Surrogate-model predictions for real and hypothetical materials:

formula; space group; system; theory; ionization potential [eV]
Sr2LaTaO6; Pc; (001) surface, from the bulk band edges; ML-DFT (r2SCAN); 4.55
Al3Ga7GeSb2Se7; No. 121; (001) surface plane, from the bulk band edges; ML-r2SCAN+rVV10; 5.23
Sc2IrO6; No. 136; (100) surface plane, from the bulk band edges; ML-DFT (r2SCAN); 7.17
(CO2)3(Cl2); R-3c; (10-14) surface, from the bulk band edges; ML-DFT (r2SCAN); 7.73
CsZnP; No. 194; (10-10) surface plane, from the bulk band edges; ML-r2SCAN+rVV10; 2.50
CuCa2(PO4)2; No. 14; (011) surface plane, from the bulk band edges; ML-hybrid DFT (HSE06); 6.94
AgHg2BS4; No. 82; (121) surface plane, from the bulk band edges; ML-DFT (r2SCAN); 5.83
ZnGaGeN3; No. 20; (101) surface plane, from the bulk band edges; ML-DFT (r2SCAN); 6.21
Ba2Ag2O5; No. 33; (110) surface plane, from the bulk band edges; ML-r2SCAN+U; 4.33
Ta2VN5; No. 2; (-111) surface plane, from the bulk band edges; ML-DFT (r2SCAN); 6.15
Ba2Mg(BO3)2; No. 12; (11-2) surface plane, from the bulk band edges; ML-hybrid DFT (HSE06); 5.88
Be2HfO4; No. 91; (001) surface plane, from the bulk band edges; ML-DFT (r2SCAN); 6.79
BaAl2Si2O8; No. 93; (001) surface plane, from the bulk band edges; ML-hybrid DFT (HSE06); 6.74
Sr2FeWO6; No. 2; (110) surface plane, from the bulk band edges; ML-r2SCAN+U; 3.61
WS2; No. 61; (411) surface plane, from the bulk band edges; ML-r2SCAN+rVV10; 5.32
Zn3InNS3; R3m; (11-23) surface, from the bulk band edges; ML-hybrid DFT (HSE06); 6.22